## CaLaGa₃S₇ (space group P2₁), Mg(Ga)
ML-HSE06 results
remark: further charges may be stable
(0/-) acceptor level above the valence band: 0.66 eV

## CuHg₂ThS₄ (space group I-4), Li(Hg)
ML-r2SCAN with HSE06 band edges results
remark: further charges may be stable
(0/-) acceptor level above the valence band: 0.05 eV

## Ba₄Nd₂Cu₂O₉ (space group P-4n2), K(Ba)
ML-HSE06 results
remark: further charges may be stable; 4f levels left out
(0/-) acceptor level above the valence band: 0.28 eV

## Ag₂Ga₂TeSe₃ (space group R-3), Se(Ga)
ML-HSE06 results
remark: further charges may be stable
(0/-) acceptor level above the valence band: 0.72 eV

## AlNbO4 (space group C2/m), Mg on Al's site
ML-r2SCAN with HSE06 band edges results
remark: further charges may be stable
(0/-) acceptor level above the valence band: 1.10 eV

## Ge19H20O (space group R3), O vacancy
ML-r2SCAN+rVV10 with HSE06 band edges results
remark: further charges may be stable
(0/-) acceptor level above the valence band: 2.11 eV

## MgHg2CdSe4 (space group P63/m), Sm on Mg's site
ML-r2SCAN+rVV10 with HSE06 band edges results
remark: further charges may be stable; 4f levels left out
(0/-) acceptor level above the valence band: 1.43 eV

## Nb₂S₉ (space group P-1), Hᵢ
ML-r2SCAN+rVV10 with HSE06 band edges results
remark: further charges may be stable
(0/-) acceptor level above the valence band: 0.61 eV